Estimates for ideal, clean interfaces

crystal  functional  remark  W_sep [J/m2]
Pbcn BiVO4(010) on Pca21 HfO2(100)  ML-predicted r2SCAN+rVV10  -  1.74
I4/mmm TiGa3(001) on Cmc21 BaMgF4(010)  ML-predicted r2SCAN+rVV10  this method failed a lab check: work of separation  0.52
HoTl(110) [Pm3̄m]/Hf₃Te₂(001) [I4/mmm] junction  ML-predicted r2SCAN+rVV10  -  0.92
YIr₂(111) [Fd3̄m]/Sr₂TiO₄(001) [I4/mmm] junction  ML-predicted r2SCAN+rVV10  this method failed a lab check: work of separation  1.37
KrF₂(101) [I4/mmm]/BN(110) [F4̄3m] junction  ML-predicted r2SCAN+rVV10  -  2.22
Cu₂GeTe₃(121) [Imm2]/MoO₂(010) [P2₁/c] junction  ML-predicted r2SCAN+rVV10  -  0.49
Si₃N₄(101̄0) [P31c]/SiGe(110) [F4̄3m] junction  ML-predicted r2SCAN+rVV10  -  2.38
Tm(0001) [P6₃/mmc]/MoP₂(010) [Cmc2₁] junction  ML-predicted r2SCAN+rVV10  -  3.49